For comparison, Y2Sn (I4/mcm) has an ML-estimated shear modulus of 45 GPa.
For comparison, K3Li4Mg2Br11 has an ML-estimated shear modulus of 10 GPa.
For comparison, Ta4ReC3 has an ML-estimated shear modulus of 190 GPa.
For comparison, TaCoIn has an ML-estimated shear modulus of 66 GPa.